formula, symmetry, method, VBM depth below vacuum [eV]
(0001)-oriented MgSi12C12 surface, "P-6m2, No. 187", ML-r2SCAN, 3.6
(001)-oriented Rb2ZnGeTe4 surface, "C2/c, No. 15", ML-r2SCAN+rVV10, 4.4